Estimates for ideal, clean interfaces

Compound, Functional, Remark, Work of separation W_sep [J m⁻²]
I4/mmm Gd₂BiO₂(103)/Fm3̄m Au(111) stack, ML-estimated r2SCAN+rVV10, -, 1.2
P2₁/m Ir₄Si₅(100)/Cmc2₁ HfGeTe₄(010) stack, ML-estimated r2SCAN+rVV10, this method failed a lab check: work of separation, 0.6